Within ML-r²SCAN, a (110)-oriented cubic ErNi₄Cd surface [F4̄3m] is found to have an electron work function of 4.01 eV.
a (101)-oriented tetragonal LaRu₂P₂ surface [I4/mmm] was studied in ML-r²SCAN, where its electron work function equals 4.57 eV.
a (101̄1)-oriented rhombohedral ZrPa₂Si₆W₂ surface [R3̄m] was studied in ML-r²SCAN, where its electron work function equals 4.11 eV.
The (01-15) surface of B13Bi2 [R-3m] was studied in ML-r²SCAN, where its electron work function equals 4.62 eV.